These calculated values have been blurred a little, so none is exact

| Crystal | Space group | System | Theory | Remark | Result |
|---|---|---|---|---|---|
| wurtzite GaN | - | nearest-neighbor pair of a H_i interstitial and Ca substituting for Ga | approximate HSE06 | - | binding energy, neutral complex from neutral partners 4.57 eV |
| cubic BN | - | C replacing a N atom paired with a Si atom occupying a B site | approximate HSE06 | - | binding energy of the complex formed via C_N(0) + Si_B(+1) → C_N–Si_B(+1) 0.06 eV |
| α-SnO | - | substitutional Ga on the Sn sublattice paired with a V_O vacancy | approximate HSE06 | - | ε(+1/-1) − E_V 0.69 eV |
| polar orthorhombic HfO2 | Pca21 | Ti_Hf-O_i pair | approximate HSE06 | - | charge-conserving binding energy for Ti_Hf(0) + O_i(0) → Ti_Hf–O_i(0) 0.46 eV |
| MgO | Fm-3m | nearest-neighbour configuration of the Mg monovacancy and Ti substituting for Mg | approximate HSE06 | - | charge-conserving binding energy for Ti_Mg(+2) + v_Mg(-1) → Ti_Mg–v_Mg(+1) 1.38 eV |
| theta-Al2O3 | - | 1NN complex of N substituting for O with N occupying one O site | approximate HSE06 | - | fixed-charge binding energy for N_O(+1) + N_O(+1) → N_O–N_O(+2) 2.02 eV |
| Si2N2O | Cmc21 | Zr_i [+2], orthorhombic, unpaired electrons: 2 | approximate HSE06 | - | rate-limiting migration barrier (along [0 0 1]) 1.3 eV |
| zinc-blende ZnS | - | Cl on S's site next to a vacancy of Zn | approximate HSE06 | the host may rearrange around Cl_S–v_Zn(+1) | transition level above valence band (+1/-1) 0.63 eV |